Estimates, from a fitted model

# ML-estimated thermal conductivity [W/(m K)]; ML-estimated average volume per atom [Å³]; ML-estimated enthalpy of formation [eV/atom]; ML-estimated hardness [GPa]; ML-estimated melting point [kelvin]
RbSc2Cl7 | 1.25 27.7 -2.39 1.08 851
La6ZrAg3Sb3O20 | 1.24 14.31 -2.70 7.1 1764
tetragonal Ba3Hf2Se7 [No. 136] | 0.70 29.4 -1.93 2.27 1726
NaVCuS4 | 1.49 20.8 -0.82 1.70 837
Ba3Si2O6 | 2.05 16.59 -3.28 5.3 1830
CuZnS2 | 10.3 18.53 -0.62 1.92 1309
V3.7Ge0.3 | 12.3 13.73 -0.14 6.2 1865
Cu3TaS3.93Se0.07 | 3.45 20.1 -0.71 2.93 1387